Approximate values: calculated results with some random noise added.

According to approximate DFT-r2SCAN, the trap level Et − Ev (2+/+) for the Cl–Ta complex (Cl_O–Ta_Zr) in m-ZrO₂ equals about 3.5 eV.
For the conduction-band offset (PtSe₂ minus SnS) of PtSe2 on SnS, approximate r2SCAN+rVV10 with HSE06 band edges yields -0.9 eV.
The approximate LDA (Quantum ESPRESSO, on a learned potential's structure, mesh ang: 31) prediction for the mean segregation energy ΔE_seg per point defect of a Σ5(210) grain boundary in Mo with S in hole 1 is about -2.68 eV.
Based on approximate r2SCAN+rVV10 with HSE06 band edges, the conduction-band offset (Si minus SiC₂N₄) for silicon(110) on a SiC₂N₄(110) substrate is estimated at about -2.24 eV.
With approximate r2SCAN (VASP, on a learned potential's structure, cutoff ev: 450, mesh ang: 32, semicore: True), the mean segregation energy ΔE_seg per point defect for the C-doped Ru (101̄4) GB (model 2, interstitial site 1) is about -2.24 eV.
